Machine-learning estimates (not first-principles results).

Q: What does ML-r2SCAN give for Sr$_4$MgZn$_3$ [P4/mmm]?
A: The reflectance at the dip minimum is 54.6 %.

Task: estimate the ML-r2SCAN result for La8Ge4As3P9Ir16 [P-4m2].
Answer: reflectance at the dip minimum 41.3 %